{"formula": "ytterbium tin antimonide (YbSn2Sb2)", "sg": "P-3m1", "xc": "ML-PBEsol with spin–orbit coupling", "resistivity ρ at 300 K [micro-ohm cm]": 48}
{"formula": "CaCuSb2", "sg": "P4/nmm", "xc": "ML-DFT-r2SCAN", "resistivity ρ at 300 K [micro-ohm cm]": 36.6}